Surrogate-model predictions for real and hypothetical materials.

Formula  Space group  Method  Result
Ti2WGe2  P4/mbm  ML-DFT (r2SCAN)  states at Fermi level with spin-orbit coupling 0.312 per eV per atom
P4/mbm Hf3Si2(110) grown on Pm-3m ScAl3(100)  -  ML-r2SCAN+rVV10  shortest distance across 2.59 Å
C4H12ClN  P4/nmm  ML-r2SCAN+rVV10  hole mass (along c) 8.3 m_e
Bi2Pt2S7  Fd-3m  ML-DFT (r2SCAN)  strongest infrared line 230 cm-1